This document contains no calculations or measurements, only machine-learned estimates of what each named method would give. Some random noise has been added.

For the pairing energy (isolated neutral defects minus neutral pair, positive if bound) for the nearest-neighbour configuration of a vacant W site and one titanium atom adsorbed on the sheet in 1L-WS2, the estimated HSE value is 7.4 eV.
For the In(101)/YAlO3(100) junction incorporating 11.4 oxygen atoms per square nanometre (remark: not checked against measurements), we find the estimated r²SCAN impurity-modified work of separation to be 1.5 J/m^2.
Q: What is the estimated HSE binding energy of the complex (positive = bound) for neutral defects for an interstitial Cr atom paired with Au at the Zr position in baddeleyite (ZrO$_{2}$)? A: about 5.2 eV.
Property: relaxed separation energy per unit area; system: Co(0001) deposited over 3.9 atoms/nm² of zirconium on BaO(001) (remark: not checked against measurements); estimated r²SCAN value: 1.36 J/m^2.
